Machine-learning estimates, not calculations

[ML-estimated r²SCAN+rVV10] tetragonal GeO2(110) covered by cubic TiNiSn(110): work of separation = 1.67 J/m²